compound; symmetry; case; theory; remark; result
orthorhombic Cu1 Ni1 O6 Te1 Zn1; Ibca, No. 73; -; ML-hybrid DFT (HSE06); -; predicted energy band gap 3.16 eV
monoclinic Ag1 Nb1 O8 P2; C2/m, No. 12; Cl atom occupying an O lattice site; ML-hybrid DFT (HSE06); further charges may be stable; (+/0) thermodynamic transition level above the valence band edge 2.26 eV
monoclinic Cl3 I3 Ra1 U1; Cc, No. 9; -; ML-r2SCAN+rVV10; -; effective mass of electrons 20.2 m_0
Sr18As22Se60 glass; -; -; ML-r2SCAN+rVV10; a learned potential made the glass; E-modulus 21.1 GPa